Estimated by a model fitted to DFT

monoclinic HfO2, substitutional C on the O site next to a single Co interstitial / ML-HSE06 (remark: shallow levels aren't counted) / transition level above valence band (+8/+6) 1.55 eV
4H-SiC (P63mc), single Bi atom replacing C as a nearest neighbour of the S_C substitutional defect / ML-HSE06 (remark: shallow levels aren't counted) / +1/0 level, VBM-referenced 2.81 eV